Estimates for ideal, clean interfaces

1. P21/c La2Si2O7(011) on P21/c TaON(100): ML-r2SCAN+rVV10 work per unit area to separate the interface into two free surfaces 0.9 J m-2
2. Cu(110) [Fm-3m]/NbGe2(10-11) [P6222] interface: ML-r2SCAN+rVV10 work per unit area to separate the interface into two free surfaces 2.9 J m-2
3. RuO2(101) [P42/mnm]/Ag(111) [Fm-3m] interface: ML-r2SCAN+rVV10 work per unit area to separate the interface into two free surfaces 1.2 J m-2
4. Pt3Te4(0001) [R-3m]/Pt(111) [Fm-3m] interface: ML-r2SCAN+rVV10 work per unit area to separate the interface into two free surfaces 2 J m-2
5. Dy(0001) [P63/mmc]/SnSe(100) [Pnma] interface: ML-r2SCAN+rVV10 (remark: this method failed a lab check: work of separation) work per unit area to separate the interface into two free surfaces 1.9 J m-2
6. I-42d AgInSe2(110) on Pn-3m Cu2O(110): ML-r2SCAN+rVV10 work per unit area to separate the interface into two free surfaces 1.2 J m-2
7. MgSe2(110) [Pa-3]/CaPtO3(011) [Cmcm] interface: ML-r2SCAN+rVV10 work per unit area to separate the interface into two free surfaces 1.5 J m-2
8. Ta(110)/rutile-type TiO2(101): ML-r2SCAN+rVV10 (remark: this method failed a lab check: a work of adhesion's change between two substrates) reversible work per unit area to separate the interface into two free surfaces 2.8 J m-2
9. TmMg(100) [Pm-3m]/BaH2(100) [Pnma] interface: ML-r2SCAN+rVV10 (remark: this method failed a lab check: work of separation) work per unit area to separate the interface into two free surfaces 1.3 J m-2
10. TaSi2(10-10) [P6422]/LuPd(100) [Pm-3m] interface: ML-r2SCAN+rVV10 work per unit area to separate the interface into two free surfaces 3.4 J m-2
11. CoSn2(110) [I4/mcm]/YB12(111) [Fm-3m] interface: ML-r2SCAN+rVV10 work per unit area to separate the interface into two free surfaces 2.9 J m-2
12. Fm-3m NaBr(100) on I-4 ZnIn2Se4(100): ML-r2SCAN+rVV10 work per unit area to separate the interface into two free surfaces 0.2 J m-2